Machine-learning estimates, not calculations

film of tetragonal Zr₂Si (101) on hexagonal SrAs (101̄0) by estimated r²SCAN+rVV10 (remark: this method failed a lab check: work of separation) => work of separation 1.81 J/m²
film of hexagonal WC (101̄0) on monoclinic Al₂O₃ (100) by estimated r²SCAN+rVV10 (remark: this method failed a lab check: work of separation) => work of separation 0.96 J/m²
film of hexagonal Hf (0001) on orthorhombic IrSi (101) by estimated r²SCAN+rVV10 => work of separation 4.7 J/m²
film of cubic LuPd (110) on orthorhombic Ag₂SeO₄ (011) by estimated r²SCAN+rVV10 (remark: this method failed a lab check: work of separation) => work of separation 3.34 J/m²
Al₃Sc (111)/NiSi (111) (MnP structure) interface by estimated r²SCAN+rVV10 (remark: this method has passed no lab check, and failed one on pairs that react) => work of separation 2.85 J/m²
film of α-BiTaO₄ (010) on ferroelectric orthorhombic ZrO₂ (210) by estimated r²SCAN+rVV10 => work of separation 1.15 J/m²
P4132 Ta3Al2C(110) on Fm-3m Na2Te(110) by estimated r²SCAN+rVV10 (remark: this method failed a lab check: work of separation) => work of separation 1.03 J/m²
film of antiperovskite Ti₃InN (100) on cubic CaSe (100) by estimated r²SCAN+rVV10 (remark: this method failed a lab check: work of separation) => work of separation 1.31 J/m²
film of half-Heusler TaRuSb (110) on cubic MgSe₂ (100) by estimated r²SCAN+rVV10 => work of separation 1.98 J/m²
film of fluorite-type NiSi₂ (110) on hexagonal TaSi₂ (101̄0) by estimated r²SCAN+rVV10 => work of separation 2.68 J/m²
film of orthorhombic RuP₂ (101) on orthorhombic Sr₃As₄ (110) by estimated r²SCAN+rVV10 => work of separation 1.37 J/m²
film of body-centered tetragonal In (001) on hexagonal Hf₃Al₃C₅ (0001) by estimated r²SCAN+rVV10 => work of separation 1.87 J/m²
film of fcc Ni (111) on cubic Mo₃Si (111) by estimated r²SCAN+rVV10 => work of separation 4.31 J/m²
Fe(110) on Sb2O3(100) (valentinite structure) by estimated r²SCAN+rVV10 (remark: this method failed a lab check: a work of adhesion's change between two substrates) => work of separation 0.98 J/m²
film of orthorhombic Nb₂B₃ (010) on orthorhombic ZnSiN₂ (010) by estimated r²SCAN+rVV10 (remark: this method failed a lab check: work of separation) => work of separation 2.79 J/m²
film of B2 ErMg (110) on δ-Ni₂Si (100) by estimated r²SCAN+rVV10 => work of separation 3.66 J/m²